Estimates for ideal, clean interfaces

compound & method & remark & result \\
\hline
Fddd Ag$_{2}$SO$_{4}$ (001) on P$\bar{3}$m1 MgAl$_{2}$C$_{2}$ (0001) & estimated r2SCAN+rVV10 & - & work of separation per unit area 1.78 J/m^2 \\
P21/c As2S3(010) on Pnma SrHfO3(001) & estimated r2SCAN+rVV10 & - & work of separation per unit area 0.59 J/m^2 \\
Cmcm HfSi$_{2}$ (021) on P$\bar{3}$m1 SrZn$_{2}$As$_{2}$ (0001) & estimated r2SCAN+rVV10 & this method failed a lab check: work of separation & work of separation per unit area 1.06 J/m^2 \\
Im$\bar{3}$m W (100) on Cmcm SrSn (001) & estimated r2SCAN+rVV10 & - & work of separation per unit area 2.33 J/m^2 \\
I$\bar{4}$3d Y$_{2}$C$_{3}$ (100) on Fm$\bar{3}$m Co$_{2}$FeAl (100) & estimated r2SCAN+rVV10 & - & work of separation per unit area 3.46 J/m^2 \\
Im$\bar{3}$m W (110) on I$\bar{4}$ Ti$_{3}$Ge (110) & estimated r2SCAN+rVV10 & - & work of separation per unit area 4.36 J/m^2 \\
F$\bar{4}$3m BP (110) on R$\bar{3}$m KLaO$_{2}$ (10$\bar{1}$4) & estimated r2SCAN+rVV10 & - & work of separation per unit area 0.61 J/m^2 \\
Fm$\bar{3}$m ThSe (100) on Im$\bar{3}$m Li (110) & estimated r2SCAN+rVV10 & - & work of separation per unit area 0.85 J/m^2 \\
P63/mmc PtSb(10-10) on I4/mcm Mo5Ge3(110) & estimated r2SCAN+rVV10 & - & work of separation per unit area 2.49 J/m^2 \\
Ta(110) on MgF2(101) (rutile structure) & estimated r2SCAN+rVV10 & this method failed a lab check: a work of adhesion's change between two substrates & interface separation energy 0.94 J/m^2 \\
P6$_{3}$/mmc PtSn (10$\bar{1}$0) on P2$_{1}$/c Co$_{2}$Al$_{9}$ (101) & estimated r2SCAN+rVV10 & - & work of separation per unit area 2.32 J/m^2 \\
Ag (001) in contact with β-NaFeO2-type MgSiN$_{2}$ (100) & estimated r2SCAN+rVV10 & this method failed its lab check & interface separation energy 1.3 J/m^2 \\
Fd-3m LiGa(110) on P63/mmc Zr(0001) & estimated r2SCAN+rVV10 & - & work of separation per unit area 2.47 J/m^2 \\
Pm$\bar{3}$m TiIr$_{3}$ (100) on Pnma MoGe$_{2}$ (101) & estimated r2SCAN+rVV10 & - & work of separation per unit area 4.2 J/m^2 \\
Fm$\bar{3}$m ZrN (100) on Fm$\bar{3}$m TaC (100) & estimated r2SCAN+rVV10 & - & work of separation per unit area 3.49 J/m^2 \\
P$\bar{6}$2m Pt$_{2}$Ge (10$\bar{1}$0) on Fd$\bar{3}$m SrPd$_{2}$ (100) & estimated r2SCAN+rVV10 & - & work of separation per unit area 2.76 J/m^2 \\
I4/mmm WSi$_{2}$ (001) on Fd$\bar{3}$m LaMg$_{2}$ (110) & estimated r2SCAN+rVV10 & - & work of separation per unit area 2.84 J/m^2 \\
P-6m2 NbN(10-10) on Pm-3m FeRh(110) & estimated r2SCAN+rVV10 & - & work of separation per unit area 3.23 J/m^2 \\
Cmcm YBO3(100) on I-4 BPO4(100) & estimated r2SCAN+rVV10 & - & work of separation per unit area 0.83 J/m^2 \\
P6$_{3}$mc CdS (10$\bar{1}$0) on I4/mcm AgAuF$_{4}$ (112) & estimated r2SCAN+rVV10 & - & work of separation per unit area 0.9 J/m^2 \\
P6/mmm LaGa$_{2}$ (0001) on C2/m TaTe$_{2}$ (20$\bar{1}$) & estimated r2SCAN+rVV10 & - & work of separation per unit area 1.81 J/m^2 \\
P4/nmm LaCuOS (101) on I4$_{1}$/amd ZrSiO$_{4}$ (110) & estimated r2SCAN+rVV10 & - & work of separation per unit area 0.76 J/m^2 \\
P6/mmm YbSi$_{2}$ (11$\bar{2}$0) on P4/mmm NbIr (101) & estimated r2SCAN+rVV10 & - & work of separation per unit area 3.04 J/m^2 \\
NiAl (110) in contact with TiO2-terminated cubic perovskite-type BaTiO$_{3}$ (001) & estimated r2SCAN+rVV10 & this method failed a lab check: a work of adhesion's change between two substrates & interface separation energy 1.62 J/m^2 \\